Machine-learning estimates, not calculations

{"formula": "Fd-3m LaRh2(100) on R-3m HgIn(01-12)", "xc": "ML-predicted r2SCAN+rVV10", "work of interfacial separation [J m-2]": 2.45}
{"formula": "P6̄m2 MoP(0001)/Pnma SrHfO₃(001)", "xc": "ML-predicted r2SCAN+rVV10", "remark": "this method failed a lab check: work of separation", "work of interfacial separation [J m-2]": 2.06}
{"formula": "P4/mmm CuAu(001)/Pmmn RuB₂(110)", "xc": "ML-predicted r2SCAN+rVV10", "work of interfacial separation [J m-2]": 3.54}
{"formula": "Cmcm LaRh(010)/Fm3̄m Ir(111)", "xc": "ML-predicted r2SCAN+rVV10", "work of interfacial separation [J m-2]": 3.3}
{"formula": "P6/mmm LaGa₂(0001)/Fm3̄m Mg₂Si(111)", "xc": "ML-predicted r2SCAN+rVV10", "remark": "this method failed a lab check: work of separation", "work of interfacial separation [J m-2]": 1.78}
{"formula": "P4₂/mnm CrO₂(110)/I4̄2d AgInS₂(101)", "xc": "ML-predicted r2SCAN+rVV10", "remark": "this method failed a lab check: work of separation", "work of interfacial separation [J m-2]": 1.15}
{"formula": "P2₁ Te₂O₅(001)/C2/m ZnV₂O₆(001)", "xc": "ML-predicted r2SCAN+rVV10", "work of interfacial separation [J m-2]": 0.83}
{"formula": "P4/nmm PbClF(001)/Fm3̄m K₂SiF₆(111)", "xc": "ML-predicted r2SCAN+rVV10", "work of interfacial separation [J m-2]": 0.19}
{"formula": "Fd3̄m Ge(100)/Pm3̄m SrZrO₃(100)", "xc": "ML-predicted r2SCAN+rVV10", "work of interfacial separation [J m-2]": 1.79}
{"formula": "Fd3̄m YIr₂(100)/F4̄3m BeSe(110)", "xc": "ML-predicted r2SCAN+rVV10", "remark": "this method failed a lab check: work of separation", "work of interfacial separation [J m-2]": 1.78}
{"formula": "Fm-3m RbBr(100) on F-43m NdPdBi(100)", "xc": "ML-predicted r2SCAN+rVV10", "work of interfacial separation [J m-2]": 0.56}
{"formula": "P4₁2₁2 Ti₅Si₄(001)/P6₃/mmc Nb₄AlC₃(0001)", "xc": "ML-predicted r2SCAN+rVV10", "work of interfacial separation [J m-2]": 3.86}